These calculated values have been blurred a little, so none is exact.

What does approximate DFT (r2SCAN) give for the lowest energy found relative to the nearest pair (charge -1, 4.54 Å apart) of As on N's site next to Be on Ga's site in wurtzite GaN (P63mc) (remark: As_N–Be_Ga can rearrange into a lower defect)? 0.1 eV.
The approximate DFT (r2SCAN) value of the lowest energy found relative to the nearest pair (charge 0, 3.57 Å apart) for the F–N complex (FO–NO) in rhombohedral perovskite AlLaO₃ is about 0.15 eV.
The approximate DFT (r2SCAN) lowest energy found relative to the nearest pair (charge 0, 3.53 Å apart) for the As–N complex (AsSi–NO) in α-quartz O₂Si (No. 154) is about 1.69 eV.
The approximate DFT (r2SCAN) data give the lowest energy found relative to the nearest pair (charge -1, 4.31 Å apart) for the Ga–Mg complex (GaAl–MgAl) in θ-Al₂O₃ as about 0.1 eV.
When the Cd–Si complex (CdGa–SiGa) in GaN is treated with approximate DFT (r2SCAN), the lowest energy found relative to the nearest pair (charge 0, 4.5 Å apart) is 0.3 eV.
The lowest energy found relative to the nearest pair (charge 0, 4.52 Å apart) for the Ba–vacancy complex (BaHf–VO) in baddeleyite-type HfO₂, according to approximate DFT (r2SCAN), is 2.5 eV.
The approximate DFT (r2SCAN) functional places the lowest energy found relative to the nearest pair (charge -3, 4.51 Å apart) for the O–vacancy complex (OF–VCa) in cubic CaF₂ (remark: O_F–v_Ca(-3) may not be converged; O_F–v_Ca can rearrange into a lower defect) at about -0.9 eV.
For the lowest energy found relative to the nearest pair (charge -2, 4.89 Å apart) for the La–N complex (LaHf–NO) in HfO₄Si (No. 141), the approximate DFT (r2SCAN) value is -0.6 eV.
Note on the C–W complex (CO–WHf) in baddeleyite-type HfO₂ (remark: C_O–W_Hf can rearrange into a lower defect): lowest energy found relative to the nearest pair (charge 0, 4.77 Å apart) with approximate DFT (r2SCAN) is 3.6 eV.
For reference, the approximate DFT (r2SCAN) lowest energy found relative to the nearest pair (charge 0, 3.92 Å apart) for F on O's site next to Y on Hf's site in monoclinic HfO2 (P21/c) is about 0.30 eV.
If approximate DFT (r2SCAN) is used for the Sc–Sc complex (ScHf–ScHf) in monoclinic HfO₂ (No. 14), the resulting lowest energy found relative to the nearest pair (charge -2, 4.54 Å apart) is about -0.30 eV.
Note on the N–Nb complex (NO–NbHf) in monoclinic HfO₂ (No. 14): lowest energy found relative to the nearest pair (charge 0, 4.24 Å apart) with approximate DFT (r2SCAN) is about 0.5 eV.
Approximate DFT (r2SCAN) | the Ga–vacancy complex (GaIn–VO) in bixbyite In₂O₃ (No. 206) | lowest energy found relative to the nearest pair (charge +2, 4.3 Å apart) | about 0.6 eV
If approximate DFT (r2SCAN) is used for the Hf–O complex (HfSi–ON) in β-N₄Si₃ (No. 176), the resulting lowest energy found relative to the nearest pair (charge +1, 3.38 Å apart) is 0.6 eV.
In the approximate DFT (r2SCAN) description of the Ga–N complex (GaGe–NO) in rutile GeO₂ (No. 136), the lowest energy found relative to the nearest pair (charge -2, 3.93 Å apart) is -0.39 eV.
